Machine-learning estimates, not calculations

F-43m BN(110) with an I41/a BaWO4(112) overlayer by ML-r²SCAN+rVV10 -> interfacial work of separation 1.11 J/m2